Output of a DFT surrogate:

According to ML-DFT-r2SCAN, Sn3GaNb10Sc2 (Pmmm, #47) has a real part of the dielectric function at 633 nm of -0.2.

According to ML-DFT-r2SCAN, RuAg2O4 (Pnma, #62) has a ΔE to next VB (same spin) of 0.002 eV.